Y$_{4}$C$_{5}$(100)/CaMg$_{2}$Bi$_{2}$(10$\bar{1}$1) stack by ML-r²SCAN+rVV10 with HSE06 band edges (remark: this method failed a lab check) -> Schottky barrier height for electrons 0.53 eV